Surrogate-model predictions

δ-TaNi₃ (010)/cubic CdSe (110) stack / ML-estimated r2SCAN+rVV10 (remark: this method failed a lab check: work of separation) / separation work 2.22 J m⁻²
rhombohedral B₁₃C₂ (011̄5)/tetragonal PrOI (001) stack / ML-estimated r2SCAN+rVV10 (remark: this method failed a lab check: work of separation) / separation work 0.37 J m⁻²
P63/mmc MnAs(10-10) on P63mc ZnO(11-20) / ML-estimated r2SCAN+rVV10 (remark: this method failed a lab check: work of separation) / separation work 0.98 J m⁻²
rhombohedral Sb (0001)/3C-Ag (100) stack / ML-estimated r2SCAN+rVV10 / separation work 1.06 J m⁻²
pyrite-type PdAs₂ (100)/orthorhombic NiSi (111) stack / ML-estimated r2SCAN+rVV10 / separation work 2.23 J m⁻²
hexagonal ZrB₂ (101̄1)/trigonal Ag₂F (101̄0) stack / ML-estimated r2SCAN+rVV10 / separation work 2.55 J m⁻²
orthorhombic MoGe₂ (001)/monoclinic MoTe₂ (001) stack / ML-estimated r2SCAN+rVV10 / separation work 1.37 J m⁻²
Pb (111) coating on CaF₂ (111) / ML-estimated r2SCAN+rVV10 (remark: this method failed a lab check: a work of adhesion's change between two substrates) / ideal work of separation (W_sep) 0.27 J m⁻²
cubic Ir (100)/orthorhombic PrScO₃ (001) stack / ML-estimated r2SCAN+rVV10 (remark: this method failed a lab check: work of separation) / separation work 2.25 J m⁻²
CuAu-I-type MnPt (001)/rhombohedral RbTmS₂ (0001) stack / ML-estimated r2SCAN+rVV10 (remark: this method failed a lab check: work of separation) / separation work 0.38 J m⁻²
trigonal HfTe₂ (0001)/rhombohedral Bi (0001) stack / ML-estimated r2SCAN+rVV10 / separation work 0.34 J m⁻²